Surrogate-model predictions

3C-SiC (F-43m), Be replacing a Si atom next to Cl on the C site | ML-HSE06 | pair binding energy at total charge +1 4.41 eV
HfO2 (Pca21), first-neighbour pair formed by the Hf monovacancy and one N atom in an interstitial position | estimated HSE06 | Fermi-level-dependent binding energy at the host's own trapped hole's level 2.44 eV
monoclinic ZrO2, Sb on the Zr sublattice directly beside O at an interstitial site | estimated HSE06 | binding energy for Sb_Zr(+1) + O_i(+1) → Sb_Zr–O_i(+2) -0.21 eV